At the ML-DFT-r2SCAN level, a-SiO₂/a-HfO₂ (oxide layer: 50% W + 50% Ce, 10.9×10¹⁴ cations/cm²) (remark: a learned potential made the glass; this method failed a lab check; the HfO2 is largely crystalline) shows a gate threshold voltage shift of -0.463 V.

According to ML-DFT-r2SCAN, an amorphous SiO₂/HfO₂ stack with an oxide layer whose cations are 75% lithium and 25% europium (remark: a learned potential made the glass; this method failed a lab check; the HfO2 is largely crystalline) has a gate threshold voltage shift of -0.770 V.

According to ML-DFT-r2SCAN, amorphous SiO2/HfO2 with an oxide layer of 75% Lu and 25% Y (remark: a learned potential made the glass; this method failed a lab check; the HfO2 is largely crystalline) has a gate threshold voltage shift of -0.270 V.

At the ML-DFT-r2SCAN level, an amorphous SiO₂/HfO₂ stack with an oxide layer whose cations are 75% phosphorus and 25% boron (remark: a learned potential made the glass; this method failed a lab check; the HfO2 is largely crystalline) shows a gate threshold voltage shift of -0.428 V.

At the ML-DFT-r2SCAN level, an amorphous SiO₂/HfO₂ stack with an oxide layer whose cations are 75% gadolinium and 25% europium (remark: a learned potential made the glass; this method failed a lab check; the HfO2 is largely crystalline) shows a gate threshold voltage shift of -0.451 V.

According to ML-DFT-r2SCAN, an amorphous SiO₂/HfO₂ stack with an oxide layer whose cations are 50% holmium and 50% thallium (remark: a learned potential made the glass; this method failed a lab check; the HfO2 is largely crystalline) has a gate threshold voltage shift of -0.776 V.

According to ML-DFT-r2SCAN, an amorphous SiO₂/HfO₂ stack with an oxide layer whose cations are 50% tantalum and 50% uranium (remark: a learned potential made the glass; this method failed a lab check; the HfO2 is largely crystalline) has a gate threshold voltage shift of -0.264 V.

At the ML-DFT-r2SCAN level, an amorphous SiO₂/HfO₂ stack with an oxide layer whose cations are 75% lithium and 25% molybdenum (remark: a learned potential made the glass; this method failed a lab check; the HfO2 is largely crystalline) shows a gate threshold voltage shift of -0.866 V.